Formula, Symmetry, System, Functional, ΔEf [eV]
Ca8YB3N8F4, P-1, "neutral B vacancy, B-rich", ML-r2SCAN meta-GGA, 5.40
SrIn6Ga2, P4/mmm, "neutral In vacancy, In-rich", ML-r2SCAN meta-GGA, 0.19
Br2Sc, P21/c, "Va_Br^0, bromine-rich environment", ML-r2SCAN+U, 3.98
AuCuNi, Cmcm, "Va_Au^0, gold-rich environment", ML-r2SCAN meta-GGA, 1.06